Neural-network predictions for known or invented materials:

| formula | space group | functional | result |
|---|---|---|---|
| Fr<sub>5</sub>I<sub>4</sub>Cl | Immm, No. 71 | ML-r2SCAN+rVV10 | CBM effective mass 0.34 m0 |
| MgNiO<sub>2</sub> (magnesium nickel oxide) | R-3m, No. 166 | ML-r2SCAN+U | hole mass 2.29 m0 |
| Ca<sub>2</sub>EuUO<sub>6</sub> (calcium europium uranium oxide) | P42<sub>1</sub>2, No. 90 | ML-HSE | ε<sub>∞</sub> 3.98 |
| SrAlB<sub>3</sub>O<sub>7</sub> | Cmme, No. 67 | ML-r2SCAN, quasi-harmonic to first order | average linear CTE at 300 K (r2SCAN) 5.7 ×10⁻⁶ K⁻¹ |